Ni3Mo3H14N2O16 (room temperature) — ML-estimated mean atomic volume: 10.0 Å³

MnO$_4$ (room temperature) — ML-estimated hardness: 2.63 GPa

cubic cobaltic oxide [No. 227] (room temperature) — ML-estimated formation enthalpy: -1.36 eV/atom

Nd$_6$Zn(SiO$_7$)$_2$ (room temperature) — ML-estimated energy gap: 5.21 electron volts

Ba3HfZr3Te11 (room temperature) — ML-estimated effective mass: 0.53 m₀

Nb$_{0.85}$RuIn$_{0.1}$Sb$_{0.9}$ (room temperature) — ML-estimated lattice contribution to the thermal conductivity: 11.1 W/m·K

SnFeBi$_{0.8}$Sm$_{0.2}$PbO$_6$ (room temperature) — ML-estimated maximum zone-centre phonon frequency: 600 cm⁻¹

Na3PW3O13 (room temperature) — ML-estimated energy gap: 3.83 electron volts